Rough figures, taken from calculations and perturbed at random

Compound  Space group  System  Method  Remark  Result
monoclinic hafnium oxide  P2_1/c  N substituting for O paired with Y substituting for Hf  approximate HSE06 hybrid DFT  the host may rearrange around N_O–Y_Hf(+1)  pairing energy (N_O[2+] + Y_Hf[-] → (N_O–Y_Hf)[+], positive if bound) 0.54 eV
sapphire (alumina)  -  Ca substituting for Al paired with the O vacancy  approximate HSE06 hybrid DFT  -  charge-state transition level (+/0) referenced to the VBM 4.3 eV